Rh3ZrAl8 (R3m)
functional: ML-r²SCAN
interband ε2 at 1.5 eV: 23.2

K3Zn3In5RhO14 (I4/m)
functional: ML-r2SCAN shifted to the HSE06 gap
energy at which direct absorption first reaches 1 per micrometre: 1.84 eV